- tetragonal ZnPd2O4 (space group I4_1/amd), absolute temperature 300 K: ML-r²SCAN+U median lifetime (heat carriers) 24.8 ps
- monoclinic C9H11Nb3O2 (space group Cc): ML-r²SCAN+rVV10 Young's modulus 33.8 GPa
- cubic FrSbF6 (space group Ia-3): ML-DFT (r2SCAN) distance to the next conduction band 2.05 eV
- Sr2SnO4 (space group Cmce): ML-hybrid DFT (HSE06) net magnetic moment 0.000 μB per atom
- tetragonal ThTi2Ga2 (space group P4/nmm): ML-DFT (r2SCAN) Young's modulus 133 GPa
- monoclinic C6H8HfN8O2S2 (space group C2/c): ML-r²SCAN+rVV10 shifted to the HSE06 gap birefringence at 589 nm 0.31
- orthorhombic La2CoNiSn4 (space group Amm2): ML-DFT (r2SCAN) highest plasma frequency 2.76 eV
- monoclinic Ba2MgBiAs (space group P2_1/m): ML-r²SCAN shifted to the HSE06 gap+SOC refractive index at long wavelengths 3.13
- tetragonal La2ReO5 (space group I4/m): ML-DFT (r2SCAN) hole mass (in the ab plane) 12.5 m_e
- orthorhombic Li2S2O7 (space group Pnma): ML-DFT (r2SCAN) hole density of states mass 10.5 m_e
- face-centered cubic Ag(110) deposited on rhombohedral MgB9N(10-11): ML-r²SCAN+rVV10 with HSE06 band edges (remark: this method failed a lab check) hole barrier 0.93 eV
- YGdO3 (space group P63cm): ML-DFT (r2SCAN) birefringence 0.019